# Estimates from a network trained on simulations for materials that may not exist

Sn (tin) (I41/amd), dilute Ta solute / ML-DFT (r2SCAN) / heat of solution from its element 2.21 eV
ω-titanium, dilute Ni solute / ML-DFT (r2SCAN) / heat of solution from its element 0.23 eV
Nb (niobium metal) (P63/mmc), dilute Al solute / ML-DFT (r2SCAN) / heat of solution from its element -0.86 eV
α-chromium metal, dilute Ge solute / ML-DFT (r2SCAN) / heat of solution from its element 0.01 eV
A15 tungsten, dilute Mo solute / ML-DFT (r2SCAN) / heat of solution from its element 0.04 eV
Sr (strontium) (I4/mmm), dilute Hf solute / ML-DFT (r2SCAN) / heat of solution from its element 1.50 eV
Ag (elemental silver), dilute Rh solute / ML-DFT (r2SCAN) / heat of solution from its element 0.75 eV
Ir (Im-3m), dilute La solute / ML-DFT (r2SCAN) / heat of solution from its element 1.62 eV